Estimated by a model fitted to DFT

- P4/nmm ZrSiSe(001) on P63/mmc Pt2Si3(0001): surrogate r2SCAN+rVV10 work of separation 0.9 J m⁻²
- FeCo(110) grown on Co2MnSn(110): surrogate r2SCAN+rVV10 work of separation 4.8 J m⁻²